# Approximate values from a learned model for possibly hypothetical materials (not first-principles results)

Calculations on CsCa(CO3)2 (C2/c) with ML-HSE06 yield a predicted band gap of 0.00 eV.
Calculations on CaMg7Sc8H16N8 (P3m1) with ML-HSE06 yield a predicted band gap of 1.78 eV.
Calculations on BaMgPt2O6 (C2/m) with ML-HSE06 yield a predicted band gap of 3.87 eV.
Calculations on Na2OsSbO6 (C222_1) with ML-HSE06 yield a predicted band gap of 2.18 eV.
Calculations on CaSc2Al2CdO8 (P1) with ML-HSE06 yield a predicted band gap of 5.01 eV.
With ML-HSE06, we obtain for Tb2In8O15 (P2/c) (remark: 4f levels left out) a predicted band gap of 2.87 eV.
Calculations on I8H10Cl2N6Zn (C2/c) with ML-HSE06 yield a predicted band gap of 2.30 eV.
Calculations on Sr6Bi2Se3 (C2/m) with ML-HSE06 yield a predicted band gap of 0.53 eV.
With ML-HSE06, we obtain for K3NaGd2O8 (C2/c) a predicted band gap of 4.58 eV.
With ML-HSE06, we obtain for Cu2NiBS4 (I-4) a predicted band gap of 0.58 eV.
Calculations on Hf5Te2 (I4/mmm) with ML-HSE06 yield a predicted band gap of 0.00 eV.
Calculations on Ga4Al2Te3S3 (Cm) with ML-evGW0 yield a predicted band gap of 2.23 eV.